Crystal; Symmetry; System; Functional; Remark; (+1/0) donor level above the valence band [eV]
monoclinic Al6MgO10; No. 8; Al_O; ML-HSE06; further charges may be stable; 4.9
orthorhombic Ga2GeO5; No. 63; F_O; ML-r2SCAN with HSE06 band edges; further charges may be stable; 4.6
trigonal MgBaO2; No. 152; Ba_i; ML-HSE06; further charges may be stable; 4.7
WMo3Te8; P63/mmc; Te vacancy; ML-r2SCAN with HSE06 band edges; further charges may be stable; 0.4
monoclinic double perovskite NbInSr2O6; -; W_Nb; ML-HSE06; further charges may be stable; 4.0
Cd7HgTe8; F-43m; interstitial Te; ML-HSE06; further charges may be stable; 0.3
orthorhombic Cu2CaS2; No. 62; V_S; ML-DD-RSH-CAM; further charges may be stable; 0.8
Hf3GeO8; I-42m; Nb on Hf's site; ML-DD-RSH-CAM; further charges may be stable; 4.1
CdZn4O5; I-4m2; Al on Zn's site; ML-HSE06; further charges may be stable; 1.9
triclinic Ag9BS6; No. 1; Zr_S; ML-HSE06; further charges may be stable; 1.0
YWN3; P21/m; O on N's site; ML-r2SCAN with HSE06 band edges; further charges may be stable; 2.2
Hg2Si2SbP3; C2; P vacancy; ML-DD-RSH-CAM; further charges may be stable; 0.4
BaCu2Se2; Pnma; interstitial H; ML-HSE06; further charges may be stable; 0.5
spinel Sc2ZnS4; -; H_i; ML-r2SCAN with HSE06 band edges; further charges may be stable; 1.6
Ca2HfO4; Pnma; Li on Ca's site; ML-DD-RSH-CAM; further charges may be stable; 1.4
tetragonal Hf2Y2O5S2; No. 139; V_O; ML-r2SCAN with HSE06 band edges; further charges may be stable; 1.9